BiAlCa$_{4}$Sb$_{2}$O$_{12}$ (space group P1) | ML-r2SCAN, quasi-harmonic to first order | mean linear thermal expansion at 300 K by r2SCAN: 8.9 10⁻⁶/K
Ba$_{10}$I$_{3}$N$_{6}$ (space group C2/c) | ML-r2SCAN | mean linear thermal expansion at 300 K: 17.2 ppm/K
TiRuO3 (space group R3c) | ML-r2SCAN, quasi-harmonic to first order | mean linear thermal expansion at 300 K by r2SCAN: 5.4 10⁻⁶/K
Zr6Al6C9Sb2 (space group R-3m) | ML-r2SCAN+rVV10, quasi-harmonic to first order | mean linear thermal expansion at 300 K by r2SCAN: 6.5 10⁻⁶/K
CdGa2O4 (space group R3m) | ML-r2SCAN, quasi-harmonic to first order | mean linear thermal expansion at 300 K by r2SCAN: 7.2 10⁻⁶/K
ordered Ba$_{0.6}$Ca$_{0.4}$O (space group R$\bar{3}$m) | ML-r2SCAN | mean linear thermal expansion at 300 K: 15.5 ppm/K
TbSc3O6 (space group Ibam) | ML-r2SCAN, quasi-harmonic to first order | mean linear thermal expansion at 300 K by r2SCAN: 7.7 10⁻⁶/K
GaYO$_{3}$ (space group Ibca) | ML-r2SCAN | mean linear thermal expansion at 300 K: 7.1 ppm/K
TiCa$_{2}$O$_{4}$ (space group Fd$\bar{3}$m) | ML-r2SCAN, quasi-harmonic to first order | mean linear thermal expansion at 300 K by r2SCAN: 7.9 10⁻⁶/K
Bi$_{2}$Ba$_{4}$Te (space group I$\bar{4}$2d) | ML-r2SCAN, quasi-harmonic to first order | mean linear thermal expansion at 300 K by r2SCAN: 17.1 10⁻⁶/K
MgBaF$_{4}$ (space group P4/mmm) | ML-r2SCAN, quasi-harmonic to first order | mean linear thermal expansion at 300 K by r2SCAN: 19.1 10⁻⁶/K
NbTbO$_{4}$ (space group P2/c) | ML-r2SCAN, quasi-harmonic to first order | mean linear thermal expansion at 300 K by r2SCAN: 7.8 10⁻⁶/K
FeScGe$_{2}$ (space group Pbam) | ML-r2SCAN, quasi-harmonic to first order | mean linear thermal expansion at 300 K by r2SCAN: 12.8 10⁻⁶/K
RhS (space group Fm$\bar{3}$m) | ML-r2SCAN, quasi-harmonic to first order | mean linear thermal expansion at 300 K by r2SCAN: 9.4 10⁻⁶/K
ordered In$_{0.25}$Al$_{0.75}$Sb (space group P2) | ML-r2SCAN+rVV10 | mean linear thermal expansion at 300 K: 5.0 ppm/K
MnB$_{2}$ (space group P6/mmm) | ML-r2SCAN | mean linear thermal expansion at 300 K: 8.2 ppm/K
GaScTeO$_{6}$ (space group P312) | ML-r2SCAN, quasi-harmonic to first order | mean linear thermal expansion at 300 K by r2SCAN: 5.7 10⁻⁶/K
ZrV$_{2}$C (space group P6$_{3}$/mmc) | ML-r2SCAN, quasi-harmonic to first order | mean linear thermal expansion at 300 K by r2SCAN: 5.9 10⁻⁶/K
Lu2ZrS5 (space group Cmcm) | ML-r2SCAN | mean linear thermal expansion at 300 K: 6.8 ppm/K
Ti$_{3}$CuLa (space group I4mm) | ML-r2SCAN+rVV10, quasi-harmonic to first order | mean linear thermal expansion at 300 K by r2SCAN: 9.3 10⁻⁶/K
Pt2TiO6 (space group P42/mnm) | ML-r2SCAN, quasi-harmonic to first order | mean linear thermal expansion at 300 K by r2SCAN: 3.3 10⁻⁶/K
ErMnNi3Ge (space group Cmmm) | ML-r2SCAN, quasi-harmonic to first order | mean linear thermal expansion at 300 K by r2SCAN: 12.1 10⁻⁶/K
TaHf$_{7}$N$_{8}$ (space group Fm$\bar{3}$m) | ML-r2SCAN | mean linear thermal expansion at 300 K: 7.0 ppm/K
ZnNi$_{2}$Ge$_{2}$Mo$_{4}$Pd$_{2}$ (space group P$\bar{3}$m1) | ML-r2SCAN, quasi-harmonic to first order | mean linear thermal expansion at 300 K by r2SCAN: 9.9 10⁻⁶/K